1. NaBaLaWO6 [No. 10]: ML-hybrid DFT (HSE06) estimated energy band gap 4.45 eV
2. CrGa4Ge [No. 8]: ML-DFT (r2SCAN) bare plasma frequency ω_pl 3.47 eV